PrAuTe2 (space group Pbcm), point defect Zr_Pr by ML-r2SCAN+rVV10 with HSE06 band edges (remark: further charges may be stable; 4f levels left out) -> (-/0) thermodynamic transition level above the valence band edge 1.17 eV
In0.0625Ga0.9375P0.5625Sb0.4375/InGaAs (In fraction 0.625) heterojunction grown on In0.6875Al0.3125P(001) by ML-HSE06 with spin–orbit coupling (remark: this method failed a lab check) -> CBM of In0.625Ga0.375As relative to In0.0625Ga0.9375P0.5625Sb0.4375 -0.84 eV
MoS2 monolayer with an amorphous La0.6Mg0.4O0.79As0.34 overlayer by ML-r2SCAN with hybrid band edges (remark: a learned potential made the glass; this method failed a lab check) -> conduction band discontinuity (barrier for electrons) 2.60 eV
InGaAs2 with an amorphous Zr0.7Mg0.3O1.7 overlayer by ML-r2SCAN with hybrid band edges (remark: a learned potential made the glass; this method failed a lab check) -> conduction band discontinuity (barrier for electrons) 2.57 eV
AlTaO4(010) deposited on WSe2(0001) by ML-r2SCAN+rVV10 with HSE06 band edges -> VBM of AlTaO4 relative to WSe2 -2.36 eV
Y2Ca2O5 (space group P4/mmm), (111) surface by ML-r2SCAN+U -> E_vac − E_VBM 4.91 eV
LiMg2AlS4 (space group Pmn2_1) by ML-r2SCANh -> static dielectric constant 6.25
Ba4SmCuSn6Pt8 (space group P-4m2) by ML-r2SCAN (remark: 4f levels left out) -> predicted band gap 0.00 eV
Si-ended CoSi(111)–Rh(111) interface by ML-r2SCAN+rVV10 (remark: this method failed a lab check) -> ideal work of separation 4.32 J m-2
MgIr3Te2 (space group C2/m) by ML-r2SCAN -> predicted band gap 0.00 eV
PdS2 monolayer contacted by Nb(110) by ML-r2SCAN+rVV10 with HSE06 band edges (remark: this method failed a lab check) -> n-type barrier height 1.27 eV
Zr2Sc2BiMoAs5 (100) (space group I-4) by ML-r2SCAN -> surface energy γ 0.78 J m-2
amorphous Ge0.24Te0.13Se0.63 by ML-r2SCAN+rVV10 (remark: a learned potential made the glass) -> density ρ 4.36 g/cm^3
Y2MgMnO6 (space group P2_1/c) by ML-r2SCAN -> bulk modulus K 180 GPa
Cu2AuSiS4 (space group I-42m) by ML-r2SCAN+D4 -> shear modulus G 24.1 GPa
Zr3Ti/amorphous HfO2, with 4.5 O/nm² at the interface by ML-r2SCAN (remark: a learned potential made the glass) -> unrelaxed interfacial separation energy per unit area 3.63 J m-2